Calculated results with some random noise added

Task: estimate the approximate HSE06 result for the Nb_Hf-V_Hf pair in monoclinic HfO2 (remark: the host may rearrange around Nb_Hf–v_Hf(+1); Nb_Hf–v_Hf can rearrange into a lower defect; the host may rearrange around v_Hf(0)).
Answer: binding energy of the pair in charge state +1 0.6 eV